Surrogate-model predictions

crystal  system  theory  complex binding energy for neutral pair from neutral constituents (positive = bound) [eV]
ferroelectric orthorhombic hafnium dioxide  (Br_O–H_i) defect complex  ML-HSE06  3.34